Machine-learning estimates, not calculations

At the ML-predicted hybrid DFT (HSE06) level, an aluminum–arsenic defect pair (Al_Si–As_O) in α-quartz silica (remark: shallow levels aren't counted) shows a (0/-) charge transition level above the VBM of 4.13 eV. According to ML-hybrid DFT (HSE06), Li on Si's site next to interstitial Fe in beta-Si3N4 (space group P63/m) (remark: shallow levels aren't counted) has a (+/0) charge transition level above the VBM of 0.95 eV.